* trigonal cesium sodium arsenide (CsNa5As2) in P3m1, trigonal, neutral As vacancy defect, arsenic chemical potential at its upper limit: ML-r2SCAN+rVV10 defect formation energy 2.6 eV
* IrSn2 on CdTe(110): ML-r²SCAN interfacial energy σ 0.8 J/m^2
* KHoS2 (0001) [R-3m]/SrSi6N8 (010) [Imm2]: ML-r2SCAN+rVV10 with HSE06 band edges (remark: 4f levels left out) VBO (KHoS2 − SrSi6N8) 2.9 eV
* a-Zn36.5Ga7.7Sr3.8O51.9: ML-r2SCAN+rVV10 (remark: a learned potential made the glass) E_form -1.8 eV atom⁻¹
* rhombohedral Mn2TeH6C2S2Br6 in R3, rhombohedral: ML-r2SCAN+rVV10 (remark: without LO-TO splitting) ω_max(Γ) 3023 1/cm
* RbSr2Ti2CuF18 in C2/m: ML-r²SCAN hole effective mass 13 mₑ
* tetragonal BeGa2GeN4 in I-4, tetragonal: ML-r²SCAN estimated E_g 3.1 eV
* Sr3Si6O12N2 in R-3, (2-1-13) surface: ML-r²SCAN ionization energy 6.1 eV
* AlGa3Cu2Ni2Te3Rh in P63mc: ML-r²SCAN estimated E_g 0.0 eV
* rhombohedral Ca3TiAlMoO9 in R3, rhombohedral: ML-HSE ε_s 33
* HfO2 (110) [Fm-3m] on top of CaGe2O5 (10-1) [P-1]: ML-r2SCAN+rVV10 (remark: this method failed a lab check) interface separation energy 2.0 J/m^2
* tetragonal titanium silicide (Ti5Si4) in P41212, tetragonal, neutral Si vacancy defect, silicon chemical potential at its upper limit: ML-r²SCAN defect formation energy 3.3 eV
* (110) tetragonal Y3As2Te surface in I4/mmm, tetragonal: ML-r²SCAN work function φ 3.1 eV
* tetragonal Au-Yb-Hf compound Au2YbHf3 in P4/mmm, tetragonal: ML-r²SCAN compression modulus 107 GPa
* orthorhombic radium thallium indium telluride (RaTlInTe3) in Cmcm, orthorhombic, (130) facet: ML-r²SCAN ionization energy 4.5 eV
* trigonal gallium iron silicide (Ga5Fe5Si2) in P-3m1, trigonal: ML-GGA-PBEsol room-temperature resistivity 63 uOhm cm
* TcAg in C2/m, (001) surface: an ML model of the study of adsorption in HSE06 (starting from r2SCAN's structures) CO adsorption energy (HSE06) -0.3 eV
* gamma-MnP4, N dopant on a P site: ML-r2SCAN with HSE06 band edges (remark: further charges may be stable) (1-/0) acceptor level above the valence band 1.3 eV
* In0.5625Ga0.4375As–Zn0.25Cd0.3125Mg0.4375Se heterointerface grown on InP(110): ML-HSE06 + SOC (remark: this method failed a lab check) VBO (In0.5625Ga0.4375As − Zn0.25Cd0.3125Mg0.4375Se) 1.3 eV
* (111) cubic Ba2FeTeO6 surface in Fm-3m, cubic: an ML model of the study of adsorption in HSE06+D4 (starting from r2SCAN's structures) HSE06-D4 E_ad of H -0.4 eV
* Ca3LaCr2Ti2O12 in P1: ML-r2SCAN+U average electron effective mass 3 mₑ
* amorphous SiO2/HfO2 with a mixed-oxide dipole layer (75% Ba, 25% Hg): ML-r²SCAN (remark: a learned potential made the glass; this method failed a lab check; the HfO2 is largely crystalline) threshold voltage shift -1.32 V
* amorphous SiO2/HfO2 with a mixed-oxide dipole layer (75% In, 25% Sn): ML-r²SCAN (remark: a learned potential made the glass; this method failed a lab check; the HfO2 is largely crystalline) threshold voltage shift -0.13 V
* (110) cubic Ti-Ta-Nb-Pd compound TiTaNbPd surface in F-43m, cubic: ML-r²SCAN work function φ 4.4 eV